{"formula": "NaMnVO4", "sg": "Pnma", "xc": "ML-r2SCAN", "electronic permittivity": 4.08}
{"formula": "wurtzite-stannite Cu2CdSiS4", "xc": "ML-r2SCAN", "electronic permittivity": 6.69}